Properties predicted by machine learning for possibly hypothetical materials

* BL SnP₂Te₄: ML-r2SCAN+rVV10 (remark: this method failed a lab check) separation energy per unit area 0.326 J/m^2
* BL Ta₂CS₂: ML-r2SCAN+rVV10 (remark: this method failed a lab check) separation energy per unit area 0.385 J/m^2
* BL La₂GeI₂: ML-r2SCAN+rVV10 (remark: this method failed a lab check) separation energy per unit area 0.197 J/m^2
* BL CdSeO₃(H₂O): ML-r2SCAN+rVV10 (remark: this method failed a lab check) separation energy per unit area 0.256 J/m^2